Surrogate-model predictions

According to estimated HSE, a complex of Hf-site Fe and a K interstitial defect in monoclinic hafnium dioxide (remark: shallow levels aren't counted) has a (2+/+) level relative to the valence band maximum of 0.42 eV.
At the ML-estimated HSE level, a complex of Si-site Pt and a Si-on-C antisite defect in 4H-silicon carbide (remark: shallow levels aren't counted) shows a (-/2-) level relative to the valence band maximum of 2.68 eV.